Machine-learning estimates for known or invented materials (not first-principles results):

We ran ML-r2SCAN+rVV10 on a learned potential's paths on thallium diffusion via vacancies in Tl3VS4 [I-43m] (ion charge: 1, path: the easiest) and found that its activation barrier for hopping is 0.23 eV.
We ran ML-r2SCAN on a learned potential's paths on tellurium interstitial migration in Ni2SbTe [Pbcm] (path: the easiest) and found that its activation barrier for hopping is 0.49 eV.
We ran ML-HSE06 on a learned potential's paths on aluminum diffusion via vacancies in ordered AlSb0.125As0.875 [F-43m] (ion charge: 3, path: the easiest) and found that its activation barrier for hopping is 1.96 eV.
We ran ML-r2SCAN+rVV10 on a learned potential's paths on As migration by the interstitial mechanism in TiFe3As4 [Pm] (path: the easiest) and found that its activation barrier for hopping is 0.46 eV.
When copper diffusion via vacancies in La3CuTiSe7 [P63] (ion charge: 1, path: the easiest) is calculated with ML-HSE06 on a learned potential's paths, the activation barrier for hopping is 0.56 eV.
When tin diffusion via vacancies in SeSnSb [Fddd] (path: the easiest) is calculated with ML-r2SCAN on a learned potential's paths, the activation barrier for hopping is 0.85 eV.
We ran ML-HSE06 on a learned potential's paths on oxygen diffusion via vacancies in C9H10N2O5 [P-1] (ion charge: -2, path: the easiest) and found that its activation barrier for hopping is 0.90 eV.
When cobalt interstitial migration in Al2Co3Te4 [Fm-3m] (path: the easiest) is calculated with ML-r2SCAN on a learned potential's paths, the activation barrier for hopping is 1.06 eV.
We ran ML-r2SCAN+rVV10 on a learned potential's paths on tin diffusion via vacancies in V2Sn3 [C2/m] (path: the easiest) and found that its activation barrier for hopping is 0.51 eV.
We ran ML-HSE06 on a learned potential's paths on sulfur interstitial migration in NaIn5S6 [P21/m] (path: the easiest) and found that its activation barrier for hopping is 1.20 eV.
When O migration by the vacancy mechanism in Be2AlTaO6 [Fm-3m] (charge: -2, path: the easiest) is calculated with ML-r2SCAN on a learned potential's paths, the activation barrier for hopping is 1.45 eV.
When potassium diffusion via vacancies in K3OAt [Pm-3m] (ion charge: 3, path: the easiest) is calculated with ML-r2SCAN on a learned potential's paths, the activation barrier for hopping is 0.26 eV.
When silver diffusion via vacancies in LuAgO2 [R-3m] (ion charge: 2, path: the easiest) is calculated with ML-r2SCAN on a learned potential's paths, the activation barrier for hopping is 0.72 eV.
We ran ML-r2SCAN on a learned potential's paths on Cu migration by the vacancy mechanism in KCu2O2 [P1] (charge: 1, path: the easiest) and found that its activation barrier for hopping is 0.80 eV.
We ran ML-HSE06 on a learned potential's paths on hafnium interstitial migration in HfSn2O6 [I4/mmm] (ion charge: 2, path: the easiest) and found that its activation barrier for hopping is 2.03 eV.
We ran ML-HSE06 on a learned potential's paths on niobium interstitial migration in K2NbAs [Cmcm] (ion charge: 1, path: the easiest) and found that its activation barrier for hopping is 0.70 eV.
We ran ML-HSE06 on a learned potential's paths on zinc diffusion via vacancies in ZnSiP2 [I-42d] (ion charge: 2, path: the easiest) and found that its activation barrier for hopping is 1.33 eV.
We ran ML-r2SCAN on a learned potential's paths on nitrogen diffusion via vacancies in TiTaN2 [P4/mmm] (path: the easiest) and found that its activation barrier for hopping is 2.23 eV.
When nitrogen diffusion via vacancies in Cr2N [Pbcn] (path: the easiest) is calculated with ML-r2SCAN on a learned potential's paths, the activation barrier for hopping is 2.03 eV.
We ran ML-r2SCAN+rVV10 on a learned potential's paths on indium interstitial migration in Sn3As2In6 [R-3m] (path: the easiest) and found that its activation barrier for hopping is 0.27 eV.
We ran ML-r2SCAN on a learned potential's paths on Ca migration by the interstitial mechanism in Ca3ZnSi8P16 [C222] (charge: 3, path: the easiest) and found that its activation barrier for hopping is 0.88 eV.
When Se migration by the interstitial mechanism in BaSe [Fm-3m] (path: the easiest) is calculated with ML-r2SCAN+rVV10 on a learned potential's paths, the activation barrier for hopping is 0.24 eV.
When lanthanum diffusion via vacancies in La4N5 [Pbam] (path: the easiest) is calculated with ML-r2SCAN on a learned potential's paths, the activation barrier for hopping is 1.44 eV.
When sodium interstitial migration in NaAcOsO6 [P312] (ion charge: 3, path: the easiest) is calculated with ML-HSE06 on a learned potential's paths, the activation barrier for hopping is 0.33 eV.